According to ML-r2SCAN, the neutral tin vacancy (V_Sn) in Eu3Mg7Zn9Cu9Sn7 (Cm) (Sn-rich limit) has a formation energy of 1.70 eV.